Please note that all values here are machine-learned estimates of the indicated method's results, not actual calculations or measurements. Some random noise has been added.

If ML-predicted r²SCAN is used for zinc substituting for Si at the Si(100) face beneath a layer of Nb3Ge (A15) (remark: an idealized interface), the resulting segregation energy (negative when the best interface site is more stable than a site inside the semiconductor) is -1.66 eV.
The table lists the ML-predicted r²SCAN interface segregation energy (lowest-energy interface site minus semiconductor bulk site) for aluminum at an interstitial site at the HfGe2 (C49)/Si(110) interface (remark: an idealized interface) as about -1.94 eV.
For arsenic on the Si sublattice at the interface between amorphous Zr0.9Al0.1O1.95 and Si(100) (remark: an idealized interface; a learned potential made the glass), the segregation energy per dopant atom at the ML-predicted r²SCAN level of theory is -0.59 eV.
If you need the segregation energy (energy change on moving the dopant from inside the semiconductor to its most stable interface site) for one sulfur atom in place of a host Si atom at the interface of amorphous Ca0.8Ge0.2O1.2 on SiGe(100) (remark: an idealized interface; a learned potential made the glass), ML-predicted r²SCAN gives -1.5 eV.
Result for the amorphous TiO2/Si(100) heterointerface hosting the molybdenum interstitial (remark: an idealized interface; a learned potential made the glass), ML-predicted r²SCAN level, segregation energy per dopant atom: 0.0 eV.
Our ML-predicted r²SCAN estimate of the segregation energy (best interface site versus semiconductor bulk, negative values favour pile-up) for a single carbon atom replacing Si at the plane of contact between Pb and Si(110) (remark: an idealized interface) is -0.7 eV.
For reference, the ML-predicted r²SCAN best-site segregation energy (interface minus semiconductor interior) for the W_i defect at the junction of Cu (fcc) and Si(111) (remark: an idealized interface) is about -1.2 eV.
The short answer is that the ML-predicted r²SCAN segregation energy for interstitial copper at the interface that Ge(111) forms with Cr3Ge (remark: an idealized interface) is -1.3 eV.
The predicted energy of segregation (dopant at the optimal interface site minus dopant in the semiconductor) for a single platinum interstitial sitting between the CoSi film and the Si(110) surface (remark: an idealized interface), using ML-predicted r²SCAN, is -2.8 eV.
The ML-predicted r²SCAN interface segregation energy (lowest-energy interface site minus semiconductor bulk site) for boron at a site normally held by Si located at the SiGe(100)/amorphous Nb0.9Ti0.1O2.45 boundary (remark: an idealized interface; a learned potential made the glass) is -0.7 eV.
